Surrogate-model predictions

P6222 NbSi2(10-10) on I4/mcm CuAl2(101) | estimated r2SCAN+rVV10 | W$_{sep}$ 2.9 J m⁻²
hexagonal AuSn(10$\bar{1}$0)/tetragonal Nb$_{4}$N$_{5}$(100) | estimated r2SCAN+rVV10 | W$_{sep}$ 1.4 J m⁻²
I4/mmm TiGa3(001) on Im-3m Nb(110) | estimated r2SCAN+rVV10 | W$_{sep}$ 4.1 J m⁻²
P42/mnm Ti2N(111) on Pnma CaSnO3(100) | estimated r2SCAN+rVV10 (remark: this method failed a lab check: work of separation) | W$_{sep}$ 4 J m⁻²
tetragonal TaO$_{2}$(110)/cubic NbC(100) | estimated r2SCAN+rVV10 | W$_{sep}$ 1.1 J m⁻²
Pnma Nb2C(201) on Pm-3m RuAl(100) | estimated r2SCAN+rVV10 | W$_{sep}$ 6.3 J m⁻²
cubic BeSe(110)/orthorhombic Ag$_{2}$O$_{3}$(010) | estimated r2SCAN+rVV10 | W$_{sep}$ 3.2 J m⁻²
cubic SrHg(110)/hexagonal Ho(0001) | estimated r2SCAN+rVV10 | W$_{sep}$ 1.7 J m⁻²
cubic TaN(100)/hexagonal TaB$_{2}$(10$\bar{1}$1) | estimated r2SCAN+rVV10 | W$_{sep}$ 3.1 J m⁻²
interface between Mg(0001) and LaAlO$_{3}$(11$\bar{2}$0) | estimated r2SCAN+rVV10 (remark: this method failed a lab check: a work of adhesion's change between two substrates) | W$_{sep}$ 0.9 J m⁻²
monoclinic Ni$_{3}$Sn$_{4}$(100)/orthorhombic V$_{3}$B$_{4}$(001) | estimated r2SCAN+rVV10 | W$_{sep}$ 4 J m⁻²
monoclinic Nb$_{2}$Se(001)/cubic CoAl(110) | estimated r2SCAN+rVV10 | W$_{sep}$ 1.8 J m⁻²
cubic YMg(110)/orthorhombic GeSe(001) | estimated r2SCAN+rVV10 (remark: this method failed a lab check: work of separation) | W$_{sep}$ 1.7 J m⁻²
interface between CuAu(101) and Co-terminated CoSi(111) | estimated r2SCAN+rVV10 (remark: this method has passed no lab check, and failed one on pairs that react) | W$_{sep}$ 2.5 J m⁻²
Pm-3m ScRh3(100) on Fm-3m Cu(110) | estimated r2SCAN+rVV10 | W$_{sep}$ 3.8 J m⁻²
Pnma CoB(210) on Pnma Sb2S3(101) | estimated r2SCAN+rVV10 (remark: this method failed a lab check: work of separation) | W$_{sep}$ 1.4 J m⁻²
L12 PaIr$_{3}$(110)/cubic MgAl$_{2}$O$_{4}$(110) | estimated r2SCAN+rVV10 (remark: this method failed a lab check: work of separation) | W$_{sep}$ 2 J m⁻²
cubic Ir$_{3}$Ge$_{7}$(100)/B1 ThSe(100) | estimated r2SCAN+rVV10 | W$_{sep}$ 1.9 J m⁻²
Pmmn Cu3Al(001) on Pnnm CuSe2(001) | estimated r2SCAN+rVV10 | W$_{sep}$ 1.8 J m⁻²
Fm-3m Rh(111) on P-3m1 CaO2H2(0001) | estimated r2SCAN+rVV10 (remark: this method failed a lab check: work of separation) | W$_{sep}$ 0.6 J m⁻²
face-centered cubic Pb(100)/B1 LaBi(100) | estimated r2SCAN+rVV10 | W$_{sep}$ 0.8 J m⁻²
CsCl-type TbMg(100)/CaCu5-type YCo$_{5}$(10$\bar{1}$0) | estimated r2SCAN+rVV10 | W$_{sep}$ 3.5 J m⁻²
zircon-type ThSiO$_{4}$(110)/orthorhombic Si$_{2}$N$_{2}$O(100) | estimated r2SCAN+rVV10 | W$_{sep}$ 2.5 J m⁻²
cubic AcH$_{2}$(111)/trigonal SrMg$_{2}$Sb$_{2}$(0001) | estimated r2SCAN+rVV10 (remark: this method failed a lab check: work of separation) | W$_{sep}$ 0.9 J m⁻²